{"formula": "amorphous SiO2/HfO2 with an oxide layer of 50% Nb and 50% Tb", "xc": "ML-r2SCAN meta-GGA", "remark": "a learned potential made the glass; this method failed a lab check; the HfO2 is largely crystalline", "Vth change [V]": -0.189}
{"formula": "amorphous SiO2/HfO2 interface modified by a layer of promethium oxide", "xc": "ML-r2SCAN meta-GGA", "remark": "a learned potential made the glass; this method failed a lab check; the HfO2 is largely crystalline", "Vth change [V]": -0.546}
{"formula": "amorphous SiO2–HfO2 dielectric stack incorporating a layer of W–U–O with cation fractions of 75% W and 25% U", "xc": "ML-r2SCAN meta-GGA", "remark": "a learned potential made the glass; this method failed a lab check; the HfO2 is largely crystalline", "Vth change [V]": -0.231}
{"formula": "amorphous SiO2/HfO2 with an oxide layer of 75% Nb and 25% Y", "xc": "ML-r2SCAN meta-GGA", "remark": "a learned potential made the glass; this method failed a lab check; the HfO2 is largely crystalline", "Vth change [V]": -0.183}
{"formula": "amorphous SiO2–HfO2 dielectric stack incorporating a layer of Ta–Cs–O with cation fractions of 75% Ta and 25% Cs", "xc": "ML-r2SCAN meta-GGA", "remark": "a learned potential made the glass; this method failed a lab check; the HfO2 is largely crystalline", "Vth change [V]": -0.804}
{"formula": "a-SiO2/a-HfO2 heterostructure with a ternary oxide interlayer of 50 cation% C and 50 cation% In at a cation sheet density of 3.6×10¹⁴ cm⁻²", "xc": "ML-r2SCAN meta-GGA", "remark": "a learned potential made the glass; this method failed a lab check; the HfO2 is largely crystalline", "Vth change [V]": -0.242}
{"formula": "amorphous SiO2–HfO2 dielectric stack incorporating a layer of Lu–Pa–O with cation fractions of 75% Lu and 25% Pa", "xc": "ML-r2SCAN meta-GGA", "remark": "a learned potential made the glass; this method failed a lab check; the HfO2 is largely crystalline", "Vth change [V]": -0.128}
{"formula": "amorphous SiO2/HfO2 with an oxide layer of 75% Zr and 25% Ge", "xc": "ML-r2SCAN meta-GGA", "remark": "a learned potential made the glass; this method failed a lab check; the HfO2 is largely crystalline", "Vth change [V]": -0.095}
{"formula": "amorphous SiO2/HfO2 interface modified by a layer of lead oxide", "xc": "ML-r2SCAN meta-GGA", "remark": "a learned potential made the glass; this method failed a lab check; the HfO2 is largely crystalline", "Vth change [V]": -0.914}
{"formula": "amorphous SiO2/HfO2 interface with 3.6×10¹⁴ scandium atoms per cm² added as an oxide layer", "xc": "ML-r2SCAN meta-GGA", "remark": "a learned potential made the glass; this method failed a lab check; the HfO2 is largely crystalline", "Vth change [V]": -0.118}
{"formula": "amorphous SiO2–HfO2 dielectric stack incorporating a layer of Zr–Pm–O with cation fractions of 75% Zr and 25% Pm", "xc": "ML-r2SCAN meta-GGA", "remark": "a learned potential made the glass; this method failed a lab check; the HfO2 is largely crystalline", "Vth change [V]": -0.211}
{"formula": "amorphous SiO2/HfO2 with an oxide layer of 75% Pr and 25% Li", "xc": "ML-r2SCAN meta-GGA", "remark": "a learned potential made the glass; this method failed a lab check; the HfO2 is largely crystalline", "Vth change [V]": -0.718}
{"formula": "amorphous SiO2–HfO2 dielectric stack incorporating a layer of Ac–Nd–O with cation fractions of 75% Ac and 25% Nd", "xc": "ML-r2SCAN meta-GGA", "remark": "a learned potential made the glass; this method failed a lab check; the HfO2 is largely crystalline", "Vth change [V]": -0.595}
{"formula": "amorphous SiO2–HfO2 dielectric stack incorporating a layer of Eu–Tm–O with cation fractions of 50% Eu and 50% Tm", "xc": "ML-r2SCAN meta-GGA", "remark": "a learned potential made the glass; this method failed a lab check; the HfO2 is largely crystalline", "Vth change [V]": -0.353}
{"formula": "amorphous SiO2/HfO2 interface with 3.6×10¹⁴ zirconium atoms per cm² added as an oxide layer", "xc": "ML-r2SCAN meta-GGA", "remark": "a learned potential made the glass; this method failed a lab check; the HfO2 is largely crystalline", "Vth change [V]": -0.091}
{"formula": "amorphous SiO2/HfO2 with an oxide layer of 50% Ca and 50% Zr, at 10.9×10¹⁴ cations/cm²", "xc": "ML-r2SCAN meta-GGA", "remark": "a learned potential made the glass; this method failed a lab check; the HfO2 is largely crystalline", "Vth change [V]": -0.494}
{"formula": "amorphous SiO2–HfO2 dielectric stack incorporating a layer of B–Ca–O with cation fractions of 50% B and 50% Ca", "xc": "ML-r2SCAN meta-GGA", "remark": "a learned potential made the glass; this method failed a lab check; the HfO2 is largely crystalline", "Vth change [V]": -0.605}
{"formula": "amorphous SiO2–HfO2 dielectric stack incorporating a layer of La–Nd–O with cation fractions of 75% La and 25% Nd", "xc": "ML-r2SCAN meta-GGA", "remark": "a learned potential made the glass; this method failed a lab check; the HfO2 is largely crystalline", "Vth change [V]": -0.631}
{"formula": "amorphous SiO2–HfO2 dielectric stack incorporating a layer of Al–Ta–O with cation fractions of 50% Al and 50% Ta", "xc": "ML-r2SCAN meta-GGA", "remark": "a learned potential made the glass; this method failed a lab check; the HfO2 is largely crystalline", "Vth change [V]": 0.065}
{"formula": "amorphous SiO2–HfO2 dielectric stack incorporating a layer of Ge–Eu–O with cation fractions of 75% Ge and 25% Eu", "xc": "ML-r2SCAN meta-GGA", "remark": "a learned potential made the glass; this method failed a lab check; the HfO2 is largely crystalline", "Vth change [V]": -0.176}
{"formula": "amorphous SiO2–HfO2 dielectric stack incorporating a layer of Hg–Mo–O with cation fractions of 50% Hg and 50% Mo", "xc": "ML-r2SCAN meta-GGA", "remark": "a learned potential made the glass; this method failed a lab check; the HfO2 is largely crystalline", "Vth change [V]": -0.660}
{"formula": "amorphous SiO2–HfO2 dielectric stack incorporating a layer of Eu–Sc–O with cation fractions of 50% Eu and 50% Sc", "xc": "ML-r2SCAN meta-GGA", "remark": "a learned potential made the glass; this method failed a lab check; the HfO2 is largely crystalline", "Vth change [V]": -0.275}
{"formula": "amorphous SiO2–HfO2 dielectric stack incorporating a layer of Ce–La–O with cation fractions of 75% Ce and 25% La", "xc": "ML-r2SCAN meta-GGA", "remark": "a learned potential made the glass; this method failed a lab check; the HfO2 is largely crystalline", "Vth change [V]": -0.510}
{"formula": "amorphous SiO2/HfO2 with an oxide layer of 75% Ba and 25% Sm", "xc": "ML-r2SCAN meta-GGA", "remark": "a learned potential made the glass; this method failed a lab check; the HfO2 is largely crystalline", "Vth change [V]": -1.187}